Properties predicted by machine learning for possibly hypothetical materials.

| crystal | space group | case | theory | remark | result |
|---|---|---|---|---|---|
| amorphous B73Si27 oxide | - | - | ML-r2SCAN | a learned potential made the glass | static k value 3.64 |
| monoclinic O₂MgSnTe₂Se₂ | C2 | Dy_Mg | ML-r2SCAN+rVV10 with HSE06 band edges | further charges may be stable; 4f levels left out | donor level (+/0) above Ev 0.84 eV |